This document contains no calculations or measurements, only machine-learned estimates of what each named method would give. Some random noise has been added.

If you need the interface segregation energy (referenced to the dopant inside the semiconductor, negative if the best interface site attracts it) for one Au atom in an interstitial position at the interface of Si(001) with an overlayer of Pd2B (remark: an idealized interface), ML-estimated r2SCAN gives -2.2 eV.
If ML-estimated HSE06 is used for germanium containing Ti on a host lattice site and substitutional F on the Ge site as nearest neighbours, the resulting defect binding energy (pair and separate parts all uncharged, positive means bound) is about 2.1 eV.
When the Zn interstitial adjacent to Co substituting for Zn in zinc-blende ZnSe is treated with ML-estimated HSE06, the binding energy (separated minus paired, all defects neutral) is 1.8 eV.
In this work, the defect-defect binding energy for quartz-type GeO2 in which the Ge vacancy has captured O at an interstitial site (remark: all defects neutral) at the ML-estimated HSE06 level is 3.9 eV.
For a single Si vacancy and Co at a site normally held by Si on neighbouring sites in SiGe, ordered as zinc blende (the real alloy is random), we find the ML-estimated HSE06 neutral-state binding energy to be about 0.6 eV.
Evaluating the relaxed work of separation (cost per unit area of detaching the film, with the impurity on the more favourable face) for the Li(110)/B-ended TiB2(0001) (aluminium diboride structure) interface after the addition of Mg at an areal density of 6.3 nm^-2 (remark: not checked against measurements) with ML-estimated r2SCAN gives 2.5 J/m2.
Applied to an added N atom on top of the layer trapped at the S monovacancy in monolayer MoS2 (remark: all defects neutral), ML-estimated HSE06 gives the defect-defect binding energy as 4.1 eV.
Result for Co(0001)/VB(111) (CrB structure) with 4.3 atoms/nm² of H between film and substrate (remark: not checked against measurements), ML-estimated r2SCAN level, film-substrate work of separation (including relaxation, with the impurity remaining on the surface where it is more stable): 4.70 J/m².
Here the bulk-to-interface segregation energy for an extra Cr atom between lattice sites at the Si(001) face beneath a layer of ScRh (relaxed from COD 2310892) (remark: an idealized interface) is given by ML-estimated r2SCAN as -1.3 eV.
System: the first-neighbour pair formed by substitutional Bi on the O site and interstitial Sc in TiO2 (I41/amd) (remark: all defects neutral); functional: ML-estimated HSE06; pairwise binding energy: about 1.39 eV.
Estimated total association energy (energy released when the vacancy and all dopants come together, all species neutral) for the dopant-decorated vacancy Se2Mg2V in Si (Fd-3m) (ML-estimated HSE06): about 8.17 eV.
If ML-estimated HSE06 is used for W substituting for Si and the Sc_i defect side by side in Si (Fd-3m), the resulting binding energy (neutral pair relative to its separate neutral parts, positive if bound) is 1.94 eV.
When Ca(111) on Ti-ended Ti2AlC(0001) (211 MAX structure) with 1.2e15 atoms/cm² of C where the two meet (remark: not checked against measurements) is treated with ML-estimated r2SCAN, the work of separation is about 3.2 J/m2.
